Approximate values from a learned model for possibly hypothetical materials (not first-principles results):

crystal, space group, case, method, remark, result
amorphous As30Ga7Se57Te6, -, -, ML-r2SCAN+D3, a learned potential made the glass, predicted electronic band gap ignoring tail states 1.51 eV
Hf34.5Al8.1O10.3N47.1 glass, -, -, ML-r2SCAN with HSE06's shift, a learned potential made the glass; this method failed a lab check, predicted band gap energy by the Tauc method 2.95 eV
(110)-oriented YTaTeO6 surface, P-1, -, ML-PBEsol, -, E_surf 0.74 J/m²
InAs–Al0.875Ga0.125As0.8125Sb0.1875 heterointerface (substrate: GaAs(001)), -, -, ML-HSE06+SOC, this method failed a lab check, valence band offset ΔE_v (positive if lower in Al0.875Ga0.125As0.8125Sb0.1875) 0.45 eV
RhSn2, P21/c, -, ML-r2SCAN+rVV10, -, enthalpy of formation -0.40 eV/atom
Sr2PdCu3As4, P-4m2, -, "ML-r2SCAN, from the Fermi surface", -, directionally averaged Drude plasma energy 4.14 eV
"Ag2SO4(011) on a GaAs(110) substrate, coincidence cell 2", -, -, ML-r2SCAN+rVV10 with HSE06 band edges, -, valence band offset ΔE_v (positive if lower in GaAs) -2.15 eV
Ga(PO3)3, R-3c, -, ML-HSE06, -, enthalpy of formation -2.24 eV/atom
BiAlGeO5, Pbam, -, ML-HSE06, -, predicted bandgap 3.57 eV
ScAlSe3, C2/m, fluorine at the selenium position (FSe), "an ML model of the study of a defect (r2SCAN+rVV10, against HSE06's band edges)", further charges may be stable, defect formation enthalpy at mid-gap E_F under the growth conditions most favourable to the defect 0.75 eV
Ca3Si2As4, C2/c, "As/Si site exchange, charge: 0", ML-r2SCAN+rVV10, -, swap energy ΔE_swap for two nearby atoms 2.23 eV
Y6Lu2Cu3Ag5Sn2, Fm-3m, -, ML-r2SCAN, -, enthalpy of formation -0.39 eV/atom
Rb2PbCl6, I212121, "(211) surface, from the bulk band edges", ML-HSE06, -, ionization potential (IP) 8.35 eV
Ba5H5IBr4, P-62m, at 300 K, ML-r2SCAN+rVV10, -, lattice thermal conductivity κ_pure of isotopically pure material 1.75 W/mK
Ca2MgF6, I4/mmm, -, ML-r2SCAN, -, static k value 10.6
Ta2V3Si, P6_3/mmc, -, ML-r2SCAN, -, bulk elastic modulus 212 GPa